Estimated by a model fitted to DFT

{"formula": "α-quartz silicon(IV) oxide", "case": "Hᵢ-Br_O pair", "xc": "surrogate HSE", "remark": "shallow levels aren't counted", "transition level ε(+2/0) measured down from the CBM [eV]": 4.47}
{"formula": "ZB indium monophosphide", "case": "S_P-Mo_In pair", "xc": "ML-HSE", "Eb ((Mo_In-S_P)⁰ from Mo_In⁻¹ + S_P⁺¹, positive means attraction) [eV]": 0.74}